Estimates, from a fitted model

For each compound: ML-estimated microhardness [gigapascals]; ML-estimated highest phonon frequency [cm⁻¹]
V17Si31 | 12.1 437
Ta0.9Nb2.1Au | 5.2 226
NaAgN2O6 | 0.467 1378
MoPtGa | 5.6 247
Zr5MnSn3 | 6.1 272
Ti0.55Nb0.45C | 31.4 679
RbCoAsP3O11 | 5.6 1231
Ti0.2W0.8C (space group Fm-3m, cubic) | 30.1 755
C2Br (space group P63/mmc, hexagonal) | 2.18 1959
Sr2Ga2BW | 4.85 513
YGa4Co (space group Pbam, orthorhombic) | 5.2 271
Ce2AlCuTeS3 | 3.38 405
EuYAgTe3 | 1.50 157
NaSn3B2Mo5 | 7.1 599
BNbTaTiVO5 | 12.3 806
As12Se | 2.06 280
IrV5 | 5.6 304
Ta0.33Nb0.67C | 16.5 616
Ag3Se2 (space group P-421m, tetragonal) | 0.457 203
BRh3 | 7.6 529
CeC | 6.7 655
Eu0.0466Ca0.8845Yb2.061Al0.008 | 0.462 145
RbN10 | 1.09 2229
HoIn2Ag2 | 1.97 190